Surrogate-model predictions

- wurtzite AlN [P63mc], Te on N's site next to interstitial N: ML-estimated DFT-HSE06 binding energy (positive if they attract) (Te_N(+1) + N_i(0) → Te_N–N_i(+1)) 0.52 eV